Estimates, from a fitted model

# ML-estimated band gap [electronvolts]; ML-estimated bulk modulus B [GPa]
NbV0.99P0.01O5 | 2.46, 85
RbGdZnTe3 (Cmcm, orthorhombic) | 2.05, 21.8
Sr6Y3Ta3PtO20 | 2.97, 150
Ba2As0.88Bi1.12Se5 | 1.14, 37.7
Tl2TeBr4I2 | 1.72, 17.5
Cs2AgBiBr5.7I0.3 | 2.19, 23.0
V1.94P0.06Te2O9 | 2.11, 52
SrAgB3S6 | 2.85, 29.7
NaEuH3 | 1.78, 29.4
KB5NiO9 | 3.93, 62
Mg2BHO4 | 6.43, 88
Si0.03NiGe0.97O3 | 3.90, 191
CsZn0.04W1.96O6 | 2.88, 93
Zr3H2OF12 (Cm, monoclinic) | 7.59, 58
Ba2Sr0.2Ca1.8Bi2O | 0.65, 41.0
CsI0.92Br0.08 (Fm-3m, cubic) | 5.95, 12.6
Pr0.05La0.95H0.92I2 | 3.89, 26.8
NaGd2Ag3Te5 | 1.06, 40.0
HfGe6O9Cl10 | 5.13, 18.8
Lu3Zn7In3Ge2Se20 | 2.05, 42.8
Rb2P2SO9 | 7.23, 29.4
SSb | 1.29, 26.8
K4WO5 | 3.83, 41.9
EuSc0.3La0.7CuS3 | 1.66, 61
Zn0.9Mg0.1Re2O8 | 4.12, 29.4
RbCeEuSe3 (Cmcm, orthorhombic) | 2.13, 31.3
EuIr3.6Ni0.4In2Ge4 | 0.28, 142
NaTi0.94Sc0.06O2 | 1.27, 120
Ba2LaGaTe5 | 1.15, 32.3
PS3 | 2.88, 9.8
ZnGa1.75Al0.25O4 | 4.73, 196
La4Mn2Nb2S4O9 | 1.55, 110